These calculated values have been blurred a little, so none is exact

According to approximate HSE06, P at a site normally held by Si with an extra F atom between lattice sites as its nearest neighbour in alpha-quartz SiO2 (remark: P_Si–F_i(0) is lower with its parts further apart) has a E(+1/0) − E_VBM of 1.41 eV.

At the approximate HSE06 level, phosphorus on the carbon site paired with the silicon vacancy in 4H-SiC (remark: P_C–v_Si can rearrange into a lower defect) shows a (-2/-3) level measured from the valence band maximum of 2.62 eV.

At the approximate HSE06 level, Hf on La's site next to Zr on La's site in hexagonal La2O3 (remark: a level of Hf_La–Zr_La(-1) may be missing) shows a ε(-1/-2) referenced to the valence band edge of 4.69 eV.

At the approximate HSE06 level, a vacancy of O next to a vacancy of O in cubic Y2O3 shows a +3/+2 thermodynamic level (from VBM) of 2.87 eV.